Predictions of a model fitted to DFT for real and hypothetical materials (not calculations):

Calculations on Ti3Hf3Yb4Sb12 (P-1, #2) with ML-r2SCAN yield a formation energy per atom including spin-orbit coupling of -0.77 eV atom⁻¹.